Machine-learning estimates, not calculations

With estimated r2SCAN+rVV10, we obtain for a film of cubic AuZn(110) on orthorhombic Sb2S3(100) (remark: this method failed a lab check: work of separation) a work of separation of 0.6 J/m².

Calculations on a film of TiO2(101) (I41/amd) on β-Ba2TiO4(10-1) with estimated r2SCAN+rVV10 yield a work of separation of 1.4 J/m².

Calculations on P42/mnm IrO2(101) on P4/mmm CoPt(001) with estimated r2SCAN+rVV10 yield a work of separation of 3.6 J/m².

Calculations on a film of fcc Pt(110) on rhombohedral NaErS2(10-14) with estimated r2SCAN+rVV10 (remark: this method failed a lab check: work of separation) yield a work of separation of 2 J/m².

With estimated r2SCAN+rVV10, we obtain for a film of cubic ScAuSn(110) on monoclinic Bi2In4S9(001) a work of separation of 1.5 J/m².

Calculations on a film of tetragonal FePt(101) on hexagonal MoN(10-10) with estimated r2SCAN+rVV10 yield a work of separation of 2.9 J/m².

With estimated r2SCAN+rVV10, we obtain for Cmcm HfGe2(001) on Fm-3m Pd(110) a work of separation of 3.9 J/m².

With estimated r2SCAN+rVV10, we obtain for a film of CsCl-type SmRh(100) on orthorhombic W2C(010) a work of separation of 4.7 J/m².

Calculations on a film of C49 ZrSi2(001) on orthorhombic CaTiO3(001) with estimated r2SCAN+rVV10 (remark: this method failed a lab check: work of separation) yield a work of separation of 1.3 J/m².

With estimated r2SCAN+rVV10, we obtain for a film of orthorhombic TaNi3(010) on delafossite PtCoO2(11-20) a work of separation of 3.6 J/m².

Calculations on a film of hexagonal NbAu2(11-20) on monoclinic XeF4(10-2) with estimated r2SCAN+rVV10 (remark: this method failed a lab check: work of separation) yield a work of separation of 3.9 J/m².

Calculations on a film of hexagonal Co(10-10) on cubic ScAl3(110) with estimated r2SCAN+rVV10 yield a work of separation of 4 J/m².

Calculations on a film of orthorhombic BaNb2O6(010) on orthorhombic SrCaGe(001) with estimated r2SCAN+rVV10 yield a work of separation of 1.1 J/m².

Calculations on a film of fcc Au(100) on D03 LaMg3(110) with estimated r2SCAN+rVV10 yield a work of separation of 3.1 J/m².

Calculations on a film of rhombohedral Al2O3(01-12) on cubic Na2Se(110) with estimated r2SCAN+rVV10 yield a work of separation of 0.9 J/m².

With estimated r2SCAN+rVV10, we obtain for a film of hexagonal Co(0001) on tetragonal W2B(211) a work of separation of 5.1 J/m².

Calculations on a film of hexagonal SrCuAs(11-20) on tetragonal LaOF(101) with estimated r2SCAN+rVV10 yield a work of separation of 0.9 J/m².

Calculations on a film of tetragonal BaWO4(101) on α-ThSiO4(110) with estimated r2SCAN+rVV10 yield a work of separation of 1 J/m².

With estimated r2SCAN+rVV10, we obtain for Pd(111) in contact with CdF2(110) (remark: this method failed a lab check: a work of adhesion's change between two substrates) a work of separation of 1.1 J/m².

With estimated r2SCAN+rVV10, we obtain for Fe(110) in contact with Ta2Si(112) (remark: this method has passed no lab check, and failed one on pairs that react) a work of separation of 4.4 J/m².

Calculations on a film of hexagonal VB2(10-11) on cubic CdS(111)A with estimated r2SCAN+rVV10 (remark: this method failed a lab check: work of separation) yield a work of separation of 1.2 J/m².

Calculations on a film of cubic BaMoO3(111) on β-K2SO4(100) with estimated r2SCAN+rVV10 (remark: this method failed a lab check: work of separation) yield a work of separation of 0.9 J/m².

Calculations on Cmcm YSi(001) on Cmcm NiB(010) with estimated r2SCAN+rVV10 yield a work of separation of 2.2 J/m².

With estimated r2SCAN+rVV10, we obtain for a film of rhombohedral CdCN2(01-12) on orthorhombic Ge2ON2(110) a work of separation of 1.3 J/m².